These notes report only estimates from a machine-learned model of what the named methods would give, not calculations or measurements. Some random noise has been added.

For the binding energy (positive if they attract) (between neutral defects) for the selenium-platinum pair (Se_Ge–Pt_Ge) in zinc-blende Si0.5Ge0.5 (#216, atomically ordered alloy), the ML-hybrid DFT (HSE06) value is about 1.36 eV.
Checked the ML-hybrid DFT (HSE06) complex binding energy for neutral defects (positive = bound) for Cd on Si's site next to interstitial Na in zinc-blende SiGe (F-43m, an ordered alloy) and got 1.9 eV.
According to ML-hybrid DFT (HSE06), the total neutral-cluster binding energy for the vacancy-centred Te2SiV cluster in diamond-cubic germanium (No. 227) equals about 4.2 eV.
With exchange and correlation described by ML-hybrid DFT (HSE06), the binding energy of the complex for neutral defects (positive if bound) for the Pd(Ge)-Pd(Ge) associate in diamond-cubic Ge (#227) is 0.5 eV.
For Ta_Si-Au_i in diamond cubic silicon, the ML-hybrid DFT (HSE06) Eb (energy released on pairing) for neutral defects is 3.9 eV.
Evaluating the interstitial-to-cluster binding energy for the B2V complex in diamond-cubic Ge after capturing the Ta_i defect (remark: all defects neutral) with ML-hybrid DFT (HSE06) gives 4.9 eV.
Using ML-hybrid DFT (HSE06), we find that the pairing energy (neutral defects, energy released on pairing) for a C–La defect pair (C_i–La_Si) in diamond cubic Si is about 1.6 eV.
Our ML-hybrid DFT (HSE06) estimate of the binding energy (positive if they attract) (between neutral defects) for a substitutional beryllium atom next to a substitutional indium atom in diamond cubic Si is about 0.8 eV.
The total binding energy (neutral cluster relative to all its separate neutral parts, positive if bound) for the InZn3V cluster in germanium (Ge), according to ML-hybrid DFT (HSE06), is 3.7 eV.
Our ML-hybrid DFT (HSE06) estimate of the sequential binding energy (energy with which the preformed neutral cluster holds one further neutral interstitial) for O at an interstitial site attached to a vacancy with one Sb on neighbouring lattice sites in diamond-cubic Ge is 1.80 eV.
ML-hybrid DFT (HSE06) | the vacancy-dopant cluster S3SnV in diamond-cubic Ge (Fd-3m) | cluster binding energy (isolated neutral vacancy and dopants minus the neutral cluster) | 6.9 eV
Estimated incremental binding energy (separate cluster and interstitial minus the combined complex, all neutral) for Si containing interstitial Na attached to a vacant site bordered by one Zn in substitutional positions (ML-hybrid DFT (HSE06)): 2.5 eV.
Our ML-hybrid DFT (HSE06) estimate of the interstitial trapping energy (energy before capture minus energy after, neutral charge states throughout) for an interstitial O atom trapped by the Mg4V complex in diamond cubic silicon is about 3.88 eV.
For the binding energy (neutral pair from neutral constituents, > 0 is attractive) of the C–Y complex (C$_\text{Si}$–Y$_\text{Si}$) in zinc-blende SiGe (F$\bar{4}$3m, an ordered alloy), ML-hybrid DFT (HSE06) yields 0.4 eV.
